Fm-3m K2S(110) on Fm-3m HfO2(110), fit 2 / ML-r²SCAN+rVV10 / dipole-induced potential shift at the interface: -1.00 eV
film of cubic zinc telluride (110) on rhombohedral germanium telluride (11-20) / ML-r²SCAN+rVV10 / dipole-induced potential shift at the interface: 0.03 eV
film of cubic tantalum(100) on orthorhombic Rb2PtS2(011) / ML-r²SCAN+rVV10 / dipole-induced potential shift at the interface: 2.70 eV
film of orthorhombic lead chloride (100) on rhombohedral alumina(01-12), coincidence cell 2 / ML-r²SCAN+rVV10 / dipole-induced potential shift at the interface: 0.72 eV
film of orthorhombic silver sulfate (111) on monoclinic ditellurium pentoxide (001) / ML-r²SCAN+rVV10 / dipole-induced potential shift at the interface: -0.30 eV
Fm-3m Au(111) on P-3m1 SnS2(0001) / ML-r²SCAN+rVV10 / dipole-induced potential shift at the interface: -0.02 eV
film of orthorhombic yttrium orthoaluminate (110) on cubic carbon(111), coincidence cell 3 / ML-r²SCAN+rVV10 / dipole-induced potential shift at the interface: -1.89 eV
film of cubic gallium nitride (110) on HgPtO3(001) [Cmcm] / ML-r²SCAN+rVV10 / dipole-induced potential shift at the interface: -0.02 eV